Machine-learning estimates, not calculations

Cmcm YGe3(021) on Pm-3m PdCu3(100) by ML-estimated r2SCAN+rVV10 -> ideal work of separation 2.7 J/m^2
Ta2N(0001)/W2C(010) interface by ML-estimated r2SCAN+rVV10 -> ideal work of separation 6 J/m^2
Sc(0001)–CaWO4(112) (scheelite type) interface by ML-estimated r2SCAN+rVV10 (remark: this method failed a lab check: a work of adhesion's change between two substrates) -> ideal work of separation 2.4 J/m^2
P6/mmm HfB2(10-11) on Fm-3m Pb(111) by ML-estimated r2SCAN+rVV10 -> ideal work of separation 1.7 J/m^2
Cmcm ZrSi2(001) on Fd-3m C(110) by ML-estimated r2SCAN+rVV10 (remark: this method failed a lab check: work of separation) -> ideal work of separation 4.2 J/m^2
Zn(0001)/BAs(111)B interface by ML-estimated r2SCAN+rVV10 (remark: this method failed a lab check: work of separation) -> ideal work of separation 1.8 J/m^2
HfSi(210)/Pd4Se(001) interface by ML-estimated r2SCAN+rVV10 -> ideal work of separation 4.2 J/m^2
cubic C(110)/SiC(110) (F-43m) interface by ML-estimated r2SCAN+rVV10 -> ideal work of separation 4.1 J/m^2